Output of a DFT surrogate for real and hypothetical materials

Calculations on a terbium substitutional on germanium in Ag2CdGeO2Se2 (space group No. 5) (in the growth that favours it most) with ML-r²SCAN+rVV10 with HSE06 band edges (remark: further charges may be stable) yield a formation energy with the Fermi level at midgap of 2.89 eV.